Estimated by a model fitted to DFT

Formula & Symmetry & System & Theory & Remark & Result \\
\hline
wurtzite GaN & - & Ca on Ga's site next to Ge on Ga's site & ML-estimated HSE06 & shallow levels aren't counted & +1/0 thermodynamic level (from VBM) 0.18 eV \\
monoclinic HfO2 & P21/c & Re_Hf-C_i pair & ML-estimated HSE06 & shallow levels aren't counted & location of ε(-2/-3) above the valence band edge 5.03 eV \\
4H-SiC & - & complex of Si on the C sublattice and Mg at a site normally held by Si at nearest-neighbour separation & ML-HSE06 & shallow levels aren't counted & transition level above valence band (+5/+3) 0.1 eV \\